Every entry in this file is a machine-learned estimate of what the listed functional would return, not a calculated or measured result. Some random noise has been added.

The surrogate r2SCAN meta-GGA data give the best-site segregation energy (interface minus semiconductor interior) for substitutional In on the Si site where a-Al0.7Ca0.3O1.35 meets SiGe3(001) (remark: an idealized interface; a learned potential made the glass) as about -0.9 eV.
Evaluating the binding energy of the complex (isolated defects minus complex) for neutral pair from neutral constituents for Se on Si's site next to interstitial Na in zinc-blende SiGe (F-43m, an ordered alloy) with surrogate HSE06 hybrid DFT gives about 0.84 eV.
With the surrogate r2SCAN meta-GGA functional, the relaxed film-substrate work of separation for TaN(001) (rock salt type) coated with Cr(110), with 10.4 atoms/nm² of F at the boundary (remark: not checked against measurements) works out to 1.0 J m⁻².
As for interstitial Cl at the interface of a-Ti0.8B0.2O1.63N0.18 on SiGe(100) (remark: an idealized interface; a learned potential made the glass), the segregation energy (energy change on moving the dopant from inside the semiconductor to its most stable interface site) with surrogate r2SCAN meta-GGA comes out at -4.2 eV.
In the surrogate r2SCAN meta-GGA description of S substituting for Si at the plane of contact between a-TaYO4 and Si(100) (remark: an idealized interface; a learned potential made the glass), the segregation energy (best interface site versus semiconductor bulk, negative values favour pile-up) is -1.54 eV.
Question: For the In_Si substitutional defect at an interface site in the Cd/SiGe(110) stack (remark: an idealized interface), what is the best-site segregation energy (interface minus semiconductor interior) in surrogate r2SCAN meta-GGA? Answer: -1.0 eV.
Within the surrogate HSE06 hybrid DFT approximation, the association energy for neutral defects (energy released on pairing) for Ru substituting for La neighboring a vanadium interstitial defect in rhombohedral perovskite LAO takes the value 6.19 eV.
This section concerns molybdenum disilicide-structured MoSi2(001) coated with Al(111), with Cl at 7.3 atoms per nm² at the boundary (remark: this method has passed no lab check, and failed one on pairs that react), whose relaxed separation energy per unit area in surrogate r2SCAN+rVV10 is 0.8 J m⁻².
System: an interstitial Ru atom complexed with an O vacancy in tetragonal SrTiO₃; functional: surrogate HSE06 hybrid DFT; pair binding energy (positive = bound) for neutral defects: 1.9 eV.
The surrogate HSE06 hybrid DFT binding energy (neutral defects, positive = bound) for the Mn$_{\mathrm{i}}$–Sb$_{\mathrm{Ge}}$ pair in α-germanium is 0.4 eV.
In the surrogate r2SCAN meta-GGA description of a single Nb interstitial at the interface of SiGe(100) with an overlayer of a-ScTaO4 (remark: an idealized interface; a learned potential made the glass), the interface segregation energy (referenced to the dopant inside the semiconductor, negative if the best interface site attracts it) is -2.4 eV.
With surrogate HSE06 hybrid DFT, the interstitial binding energy (relative to the existing neutral cluster and a distant neutral interstitial, positive if bound) for Ta at an interstitial site added to the BV cluster in diamond-cubic Ge (Fd-3m) is about 4.58 eV.
The surrogate HSE06 hybrid DFT functional places the overall cluster binding energy (all species neutral, positive when more stable than the fully separated parts) for a dopant-vacancy complex of composition BeBiV in Ge (germanium) at 2.63 eV.
In surrogate HSE06 hybrid DFT, the binding energy E_b for neutral pair from neutral constituents (energy released on pairing) associated with Cr on Ge's site next to Te on Ge's site in diamond-cubic Ge (Fd-3m) is 1.75 eV.
Note on the Be_Si–Bi_N pair in β-Si3N4: binding energy (positive if they attract) (between neutral defects) with surrogate HSE06 hybrid DFT is about 4.26 eV.
For the relaxed separation work (lower of the values for leaving the impurity on the film or on the substrate) of Cu(111) on zircon-structured HfSiO4(101) with an amount of C equivalent to 0.38 ML trapped beneath the film (remark: not checked against measurements), surrogate r2SCAN meta-GGA yields 0.43 J m⁻².
If surrogate HSE06 hybrid DFT is used for the selenium–molybdenum complex (Se_{F}–Mo_{i}) in cubic CaF2 (No. 225), the resulting binding energy of the complex (positive means attraction) for neutral pair from neutral constituents is about 5.6 eV.
Going by surrogate r2SCAN meta-GGA, the segregation energy (final minus initial energy as the dopant leaves the semiconductor interior for the best interface site) for the N-on-Ge substitution at an interface site in the Sb/Ge(100) stack (remark: an idealized interface) should be -1.8 eV.
